Values estimated by a neural network for real and hypothetical materials (not calculations)

| Compound | Symmetry | System | Theory | Remark | Result |
|---|---|---|---|---|---|
| PbHfTi<sub>2</sub>O<sub>8</sub> | C2/c, #15 | - | ML-r2SCAN+D4 | - | mean lattice thermal conductivity with one isotope of each element at 300 K by the Boltzmann equation in r2SCAN 4.4 W/(m K) |
| P dissolved in Ni at 550 K | - | - | ML-r2SCAN meta-GGA | - | free energy of segregation to grain boundaries -1.05 eV |
| Ba4Ga2O7 | P21/c | Zn on Ga's site, in the growth that favours it most | ML-r2SCAN with HSE06 band edges | further charges may be stable | formation energy with Fermi level in mid gap -0.15 eV |
| interface of AlAs<sub>0.0625</sub>P<sub>0.375</sub>Sb<sub>0.5625</sub> with Al<sub>0.25</sub>Ga<sub>0.75</sub>Sb, strained to InP (110) | - | - | ML-HSE06 with spin–orbit coupling | this method failed a lab check | hole barrier from the first layer into the second -0.88 eV |
| non-crystalline Se-Sn-Te-As (10 at.% Sn, 5 at.% Te and 3 at.% As, balance Se) | - | - | ML-r2SCAN+rVV10 | a learned potential made the glass | Young's modulus 13.8 GPa |
| Rh6AgZn2 | Cm | - | ML-r2SCAN meta-GGA | - | predicted band gap 0.00 eV |
| C<sub>4</sub>H<sub>16</sub>N<sub>10</sub>O<sub>6</sub>S | P-1, #2 | - | ML-HSE06 hybrid DFT | - | predicted band gap 5.37 eV |
| cubic SrN<sub>2</sub>O<sub>6</sub>(100) covered by tetragonal NbP(101) | - | - | ML-r2SCAN+rVV10 with HSE06 band edges | this method failed a lab check | electron barrier 1.05 eV |
| Cs2Mg2Sb3 | C2/m | - | ML-r2SCAN+rVV10 | - | shear modulus 13.8 GPa |
| SrHfO3/Ba0.5Pb0.5TiO3 on PbTiO3(001) | - | - | an ML model of a dielectric-dependent hybrid with spin–orbit coupling | this method failed a lab check | electron barrier from the first layer into the second -2.45 eV |
| Sr<sub>5</sub>Sb<sub>3</sub> | P6<sub>3</sub>/mcm, #193 | (0001) surface | ML-r2SCAN+rVV10 | - | work function 2.04 eV |
| Mg2SeS | I-42d | (100) surface | ML-r2SCAN meta-GGA | - | adsorption energy of NH3 by r2SCAN -1.02 eV |
| Ca<sub>6</sub>SbO<sub>8</sub> | Fm-3m, #225 | - | ML-HSE06 hybrid DFT | - | predicted band gap 0.18 eV |
| La<sub>8</sub>Si<sub>5</sub>ON<sub>14</sub> | P3c1, #158 | - | ML-HSE06 hybrid DFT | - | predicted band gap 3.25 eV |
| CdPuO<sub>4</sub> | Cccm, #66 | - | ML-HSE06 hybrid DFT | - | predicted band gap 2.26 eV |
| cubic ZrO<sub>2</sub>(111) covered by cubic PaIr<sub>3</sub>(100) | - | - | ML-r2SCAN+rVV10 with HSE06 band edges | this method failed a lab check | electron barrier 1.59 eV |
| interface of GaSb<sub>0.75</sub>As<sub>0.25</sub> with In<sub>0.875</sub>Al<sub>0.125</sub>As<sub>0.875</sub>Sb<sub>0.125</sub>, strained to AlAs<sub>0.5625</sub>Sb<sub>0.4375</sub> (001) | - | - | ML-HSE06 with spin–orbit coupling | this method failed a lab check | electron barrier from the first layer into the second -0.62 eV |
| amorphous Y44Al38Si9La9 oxide | - | - | ML-r2SCAN meta-GGA | a learned potential made the glass | formation energy -3.46 eV/atom |
| SiN<sub>2</sub>S<sub>3</sub>O<sub>14</sub> | P321, #150 | (03-32) surface | ML-r2SCAN meta-GGA | - | ionization potential 8.69 eV |
| LaCuS<sub>2</sub> | P2<sub>1</sub>/c, #14 | Zr at the La position | ML-HSE06 hybrid DFT | further charges may be stable | transition level above valence band (+1/0) 1.72 eV |
| C2/m TaSb2(001) on I-42d CuGaS2(110) | - | - | ML-r2SCAN+rVV10 | this method failed a lab check | work of separation 1.84 J/m² |
| In0.6875Al0.0625Ga0.25As0.6875P0.3125/In0.375Al0.5Ga0.125As on GaAs(001) | - | - | ML-HSE06 with spin–orbit coupling | this method failed a lab check | hole barrier from the first layer into the second 0.16 eV |
| bismuthyl chloride (BiOCl) | P4/nmm, #129 | - | ML-r2SCAN+rVV10 | without LO-TO splitting | top optical phonon 495 cm⁻¹ |
| Y<sub>2</sub>Rh<sub>3</sub>AuCd<sub>2</sub> | P-4m2, #115 | - | ML-r2SCAN+rVV10 | - | predicted band gap 0.00 eV |
| Si<sub>2</sub>N<sub>2</sub>O<sub>9</sub> in contact with 4H-SiC | - | - | ML-r2SCAN with hybrid band edges | a learned potential made the glass; this method failed a lab check | electron barrier 2.47 eV |
| CdSi<sub>3</sub>S<sub>7</sub> | R-3, #148 | - | ML-r2SCAN+rVV10 | - | energy of formation -0.69 eV per atom |
| Mg7Ti9Ga4O26 | Pmmm | - | ML-r2SCAN meta-GGA | - | energy of formation -2.90 eV per atom |
| non-crystalline WYON (28.1 at.% W, 1.2 at.% Y, 40.3 at.% O and 30.4 at.% N) | - | - | ML-r2SCAN+rVV10 | a learned potential made the glass | density 7.75 g/cm³ |
| NaAlZnBN<sub>3</sub> | P-1, #2 | - | ML-HSE06 hybrid DFT | - | electronic permittivity 3.74 |
| B2FK6O6Rb | Pnma, orthorhombic | - | ML-r2SCAN meta-GGA | without LO-TO splitting | top optical phonon 1289 cm⁻¹ |
| non-crystalline zirconium gallium titanium oxide (Zr<sub>0.65</sub>Ga<sub>0.27</sub>Ti<sub>0.08</sub>O<sub>1.865</sub>) | - | - | ML-r2SCAN+rVV10 | a learned potential made the glass | density 5.30 g/cm³ |
| NaZr<sub>2</sub>TiCu<sub>3</sub>O<sub>8</sub> | C2/m, #12 | T = 300 K | ML-r2SCAN meta-GGA | - | isotopically pure lattice thermal conductivity 4.4 W/(m K) |